## RuPdSr<sub>3</sub>O<sub>6</sub> in #15, temp. 300 K
ML-r2SCAN+U results
κ<sub>lat</sub> without phonon-isotope scattering: 4.2 W m⁻¹ K⁻¹

## FeCa<sub>9</sub>O<sub>10</sub> in #12, temp. 300 K
ML-r2SCAN+U results
κ<sub>lat</sub> without phonon-isotope scattering: 7.8 W m⁻¹ K⁻¹

## Zn<sub>3</sub>Mn<sub>2</sub>GeO<sub>7</sub> in #3, temp. 300 K
ML-r2SCAN+U results
κ<sub>lat</sub> without phonon-isotope scattering: 9.5 W m⁻¹ K⁻¹

## SnCuSc<sub>3</sub>Se<sub>7</sub> in #173, temp. 300 K
ML-r2SCAN+rVV10 results
κ<sub>lat</sub> without phonon-isotope scattering: 1.41 W m⁻¹ K⁻¹

## GaInCu<sub>2</sub>S<sub>4</sub> in #121, temp. 300 K
ML-r2SCAN results
κ<sub>lat</sub> without phonon-isotope scattering: 8.8 W m⁻¹ K⁻¹

## SrGeOSe<sub>2</sub> in #19, temp. 300 K
ML-r2SCAN results
κ<sub>lat</sub> without phonon-isotope scattering: 0.93 W m⁻¹ K⁻¹

## BaB6O in P4/mmm, at 300 K
ML-r2SCAN results
κ<sub>lat</sub> without phonon-isotope scattering: 41 W m⁻¹ K⁻¹

## In<sub>2</sub>Ba<sub>2</sub>O<sub>5</sub> in #164
ML-r2SCAN+rVV10 results
κ<sub>L</sub> (avg., isotopically pure, 300 K, r2SCAN-BTE): 3.11 W m⁻¹ K⁻¹

## NiPbP<sub>4</sub>O<sub>12</sub> in #15, temp. 300 K
ML-r2SCAN+U results
κ<sub>lat</sub> without phonon-isotope scattering: 1.18 W m⁻¹ K⁻¹

## AlSiP3 in Pnma, at 300 K
ML-r2SCAN results
κ<sub>lat</sub> without phonon-isotope scattering: 11.3 W m⁻¹ K⁻¹

## NaLiAl2F8 in P3, at 300 K
ML-r2SCAN results
κ<sub>lat</sub> without phonon-isotope scattering: 2.71 W m⁻¹ K⁻¹

## ZnCuNaSiTe<sub>4</sub> in #82, temperature: 300
ML-r2SCAN+rVV10 results
κ<sub>L</sub> (avg., isotopically pure, 300 K, r2SCAN-BTE): 1.20 W m⁻¹ K⁻¹

## Cr<sub>5</sub>FrSe<sub>8</sub> in #12
ML-r2SCAN results
κ<sub>L</sub> (avg., isotopically pure, 300 K, r2SCAN-BTE): 3.3 W m⁻¹ K⁻¹

## TlCsP<sub>2</sub>S<sub>6</sub> in #59, temp. 300 K
ML-r2SCAN results
κ<sub>lat</sub> without phonon-isotope scattering: 0.38 W m⁻¹ K⁻¹

## As<sub>2</sub>PBr<sub>4</sub>N<sub>3</sub>F<sub>2</sub> in #14, temp. 300 K
ML-r2SCAN results
κ<sub>lat</sub> without phonon-isotope scattering: 0.51 W m⁻¹ K⁻¹

## ZrMn<sub>2</sub>Sr<sub>3</sub>O<sub>9</sub> in #164, temp. 300 K
ML-r2SCAN+U results
κ<sub>lat</sub> without phonon-isotope scattering: 6.3 W m⁻¹ K⁻¹

## WNa<sub>5</sub>SbS<sub>8</sub> in #81, temperature: 300
ML-r2SCAN+rVV10 results
κ<sub>L</sub> (avg., isotopically pure, 300 K, r2SCAN-BTE): 0.44 W m⁻¹ K⁻¹

## Ba3CuSb2O9 in Cc, at 300 K
ML-r2SCAN+U results
κ<sub>lat</sub> without phonon-isotope scattering: 1.74 W m⁻¹ K⁻¹

## Ga<sub>2</sub>CaO<sub>4</sub> in #10, temp. 300 K
ML-r2SCAN results
κ<sub>lat</sub> without phonon-isotope scattering: 9.6 W m⁻¹ K⁻¹

## ThCuKSe<sub>3</sub> in #63, temperature: 300
ML-r2SCAN results
κ<sub>L</sub> (avg., isotopically pure, 300 K, r2SCAN-BTE): 1.39 W m⁻¹ K⁻¹

## In<sub>2</sub>MgSiAs<sub>4</sub> in #121, temperature: 300
ML-r2SCAN results
κ<sub>L</sub> (avg., isotopically pure, 300 K, r2SCAN-BTE): 13.3 W m⁻¹ K⁻¹

## SnFeSrSb<sub>3</sub> in #9
ML-r2SCAN results
κ<sub>L</sub> (avg., isotopically pure, 300 K, r2SCAN-BTE): 0.79 W m⁻¹ K⁻¹

## Al<sub>2</sub>CuO<sub>4</sub> in #62
ML-r2SCAN results
κ<sub>L</sub> (avg., isotopically pure, 300 K, r2SCAN-BTE): 9.7 W m⁻¹ K⁻¹

## Mn<sub>2</sub>PaSc<sub>4</sub>Cs<sub>2</sub>S<sub>11</sub> in #4, temperature: 300
ML-r2SCAN+rVV10 results
κ<sub>L</sub> (avg., isotopically pure, 300 K, r2SCAN-BTE): 1.37 W m⁻¹ K⁻¹